BiF3(101)/Ta3N5(001) by ML-r²SCAN+rVV10 with HSE06 band edges -> valence offset (film less substrate) -3.05 eV
Cs16Na7VRh8Cl48 [P-3m1] by ML-DFT-r2SCAN -> bulk modulus 17.5 GPa
NaLiCaMgP2 [P3m1], Mg and Ca on each other's sites, charge: 0 by ML-DFT-r2SCAN -> energy to exchange two nearby atoms 1.50 eV
W2B/c-BN(110) stack by ML-r²SCAN with HSE06 band edges (remark: this method failed a lab check) -> electron barrier 2.98 eV
Rh2(TeO3)3 [P63/m], at T = 300 K by ML-DFT-r2SCAN -> isotopically pure lattice thermal conductivity 5.1 W/(m K)
CaGa2Ge2 [P-3m1] by ML-DFT-r2SCAN -> shear modulus 31.4 GPa
PrTa3C4 [Cmmm] by ML-DFT-r2SCAN (remark: 4f levels left out) -> estimated band gap 0.00 eV
Ra3AlGa2Se3S4 [P-1] by ML-r²SCAN and r²SCAN+rVV10 -> static permittivity 11.2
VS2/single-layer GaSe junction by ML-r²SCAN+rVV10 with HSE06 band edges (remark: this method failed a lab check) -> electron barrier 2.08 eV
Sr3V2O8(0001)/BaMg2Bi2(0001) by ML-r²SCAN+rVV10 with HSE06 band edges -> valence offset (film less substrate) -4.69 eV
Re in W at 450 K by ML-DFT-r2SCAN -> free energy of segregation to grain boundaries -0.61 eV
amorphous (Nb2O5)0.52(Ta2O5)0.31(La2O3)0.17 by ML-DFT-r2SCAN (remark: a learned potential made the glass) -> static dielectric constant 21.3